# Predictions of a model fitted to DFT for materials that may not exist (not calculations)

## Ca3Ga2P4 (#58)
ML-DFT-r2SCAN results
static εr: 16.7

## Cu4In3AlSe8 (P1)
ML-DFT-r2SCAN results
static εr: 12.4

## AgYMgMoO6 (#4)
ML-DFT-r2SCAN results
static εr: 20.6

## Al2(SeO3)3 (#176)
ML-PBE0 results
static εr: 6.13

## Mg3AuTe2 (#214)
ML-DFT-r2SCAN results
static εr: 19.4

## Sm2O2(CN2) (#164)
ML-r2SCAN and HSE06 results
static εr: 10.7

## ZnC3N3H4Cl (#2)
ML-r2SCAN and r2SCAN+rVV10 results
static εr: 4.11

## Tl6CdSn3Hg2S12 (#1)
ML-HSEsol results
static εr: 22.3

## CaTiV2O8 (#12)
ML-DFT-r2SCAN results
static εr: 21.3

## NaLaTa2O7 (#81)
ML-DFT-HSE06 results
static εr: 52.7

## Sr6Sc2AlRu3O18 (#1)
ML-DFT-r2SCAN results
static εr: 32.0

## Cs2Hf3SO7 (P31)
ML-r2SCAN0 results
static εr: 9.2